Approximate values: calculated results with some random noise added.

The (+/2+) CTL below the CBM obtained with approximate HSE for a complex of a Sc-site vacancy and an Al atom occupying a Sc lattice site in cubic scandia (remark: the host may rearrange around Al_Sc–v_Sc(+2); the host may rearrange around Al_Sc–v_Sc(+1)) is 4.95 eV.
Q: What is the approximate HSE (3−/2−) CTL below the CBM for a complex of an Y atom occupying a Zr lattice site and a W atom occupying a Hf lattice site in monoclinic ordered Hf0.5Zr0.5O2 (Pc, no. 7, modeled as an ordered alloy)? A: about 1.0 eV.
For N on O's site next to interstitial H in θ-Al2O3 (C2/m), we find the approximate HSE (0/2+) CTL below the CBM to be 5.81 eV.
Entry for a complex of a Ti atom occupying an Al lattice site and a F atom occupying an O lattice site in α-aluminum oxide: approximate HSE (+/2+) CTL below the CBM = about 4.65 eV.
If you need the (0/+) CTL below the CBM for a complex of a Ga-site vacancy and a Ti atom occupying a Ga lattice site in β-gallium(III) oxide (C2/m, no. 12), approximate HSE gives about 3.48 eV.
For Cl on O's site next to a vacancy of O in Cu2O (Pn-3m), we find the approximate HSE (−/0) CTL below the CBM to be about 1.08 eV.
For a system consisting of a complex of an Y atom occupying a Hf lattice site and a Ti atom occupying a Hf lattice site in monoclinic hafnia, the approximate HSE (−/0) CTL below the CBM is 5.23 eV.
Approximate HSE puts the (−/0) CTL below the CBM for a complex of a Zn atom occupying a Ga lattice site and a Fe atom occupying a Ga lattice site in hexagonal gallium nitride at about 2.72 eV.
With the approximate HSE functional, the (+/2+) CTL below the CBM for a complex of a W atom occupying a Hf lattice site and a Mg atom occupying a Hf lattice site in monoclinic ordered Hf0.5Zr0.5O2 (Pc, no. 7, modeled as an ordered alloy) (remark: the host may rearrange around Mg_Hf–W_Hf(+2)) works out to about 5.1 eV.
Using approximate HSE, we find that the (2−/−) CTL below the CBM for Cl on C's site next to P on C's site in 4H-SiC (P63mc) (remark: at or just beyond a band edge in HSE06) is 0.12 eV.
Using approximate HSE, we find that the (−/0) CTL below the CBM for a complex of a Mg atom occupying a Ga lattice site and a C atom occupying an O lattice site in monoclinic gallium(III) oxide is 1.28 eV.
In the case of C on Al's site next to Hf on Al's site in alpha-Al2O3 (R-3c) (remark: C_Al–Hf_Al(0) has rearranged away from the named sites), the (0/2+) CTL below the CBM from approximate HSE is 4.1 eV.
We consider a complex of an O-site vacancy and an Y atom occupying a Ti lattice site in anatase titanium dioxide (I41/amd, no. 141) (remark: Y_Ti–v_O(+1) is lower with its parts further apart), for which the approximate HSE (+/2+) CTL below the CBM is 3.0 eV.
Estimated (2+/4+) CTL below the CBM for a complex of a Na atom occupying a Zn lattice site and a N atom occupying an O lattice site in zincite (zinc oxide) (remark: N_O–Na_Zn(+4) may not be converged) (approximate HSE): 2.30 eV.
System: a complex of H in an interstitial position and a W atom occupying an In lattice site in bixbyite indium(III) oxide; functional: approximate HSE; (3+/4+) CTL below the CBM: about 0.79 eV.
In this work, the (−/0) CTL below the CBM for a complex of a Si atom occupying a B lattice site and a N antisite on the B site in h-boron nitride (P63/mmc, no. 194) (remark: the host may rearrange around N_B–Si_B(0); the host may rearrange around N_B–Si_B(-1)) at the approximate HSE level is about 1.61 eV.
